Estimated by a model fitted to DFT

formula & method & remark & work of separation [J/m2] \\
\hline
trigonal Ag$_2$F(01-11)/hexagonal Pd$_2$Ge(11-21) junction & estimated r2SCAN+rVV10 & - & 1.61 \\
orthorhombic Ru$_5$Si$_3$(010)/cubic NaF(100) junction & estimated r2SCAN+rVV10 & this method failed a lab check: work of separation & 0.5 \\
Fm-3m Pb(111) on P6/mmm VB2(10-11) & estimated r2SCAN+rVV10 & - & 1.49 \\
hexagonal NbSi$_2$(0001)/cubic CdS(110) junction & estimated r2SCAN+rVV10 & this method failed a lab check: work of separation & 1.24 \\
bcc Mo(111)/cubic Mg$_2$Ge(111) junction & estimated r2SCAN+rVV10 & this method failed a lab check: work of separation & 3.14 \\
cubic PtP$_2$(100)/cubic CuBr(110) junction & estimated r2SCAN+rVV10 & - & 0.87 \\
rutile RuO$_2$(110)/antiperovskite K$_3$AuO(110) junction & estimated r2SCAN+rVV10 & this method failed a lab check: work of separation & 0.92 \\
tetragonal MoSi$_2$(110)/AlB2-type YSi$_2$(11-20) junction & estimated r2SCAN+rVV10 & - & 2.51 \\
monoclinic Pt$_3$Si(10-1)/cubic ZnAl$_2$O$_4$(110) junction & estimated r2SCAN+rVV10 & this method failed a lab check: work of separation & 1.51 \\
cubic AuZn(100)/cubic ScAl$_3$(100) junction & estimated r2SCAN+rVV10 & - & 2.75 \\
film of Mg(0001) on Li$_2$CO$_3$(001) & estimated r2SCAN+rVV10 & this method failed a lab check: a work of adhesion's change between two substrates & 0.3 \\
NiAl(110) on Ca-ended CaZrO3(010) (orthorhombic perovskite structure) & estimated r2SCAN+rVV10 & this method failed a lab check: a work of adhesion's change between two substrates & 1.24 \\
cubic V$_3$Sb(100)/monoclinic NbSe$_3$(001) junction & estimated r2SCAN+rVV10 & - & 2.4 \\
hexagonal Zr(0001)/orthorhombic Ag$_2$GeO$_3$(001) junction & estimated r2SCAN+rVV10 & this method failed a lab check: work of separation & 3.89 \\
I41/amd ThSiO4(100) on Fm-3m PbF2(111) & estimated r2SCAN+rVV10 & - & 1.13 \\
Al3Sc(111) on MgCO3(10−14) (calcite structure) & estimated r2SCAN+rVV10 & this method failed a lab check: a work of adhesion's change between two substrates & 0.5 \\